Estimates, from a fitted model

For each compound: ML-estimated band gap [eV]; ML-estimated Debye temperature [kelvins]; ML-estimated Vickers hardness H_V [gigapascals]; ML-estimated thermal conductivity λ [W/(cm K)]
GePBS4, 2.7 240 2.60 0.032
LiBCr2O8, 2.3 360 3.86 0.032
Ge4P4Ru, 1.5 450 8.7 0.069
Ce0.3Pr0.7V2BiO8, 2.4 330 4.91 0.017
BiTlZr2Se6, 0.80 180 1.43 0.008
GeO4Sm2Te, 2.3 320 5.9 0.021
Fe2B0.8N0.2P3O12 (P63/m), 3.4 510 8.4 0.046
SrCu0.06Ni1.94P2O8 (P-1), 3.9 490 6.8 0.031
Pr2S2.25Se0.75, 2.4 280 3.04 0.017
Sn0.99In0.0122Tl0.0078Ga0.02Te, 0.27 190 0.59 0.021
YbRb3Cl6 (Fm-3m), 3.7 170 0.89 0.010
Tl8Sb21As18.05B0.95Pb4S68, 1.7 180 0.69 0.0056
Ho0.1Yb0.9NbO4, 4.8 450 8.3 0.031
V2LaSbO8 (I41/amd), 2.2 370 6.5 0.025
CdSiN2 (Pna21), 3.2 560 12.3 0.15
K0.15Rb0.85BS3, 3.1 210 1.50 0.011
Li2BaSiSe4, 3.2 230 2.40 0.014
Hg2GeS4, 2.2 190 1.47 0.008
Cs0.5Rb0.5AgCl2, 3.9 150 0.357 0.0031
Mg2Ge0.13Si0.87, 0.79 560 5.3 0.045
SrGa2Se4, 2.9 220 2.23 0.014
Zn3EuP3, 1.1 330 4.96 0.031
Mo4InLaSe2S9, 0.9 290 4.19 0.024
H8SeNCl6O, 3.6 200 0.434 0.008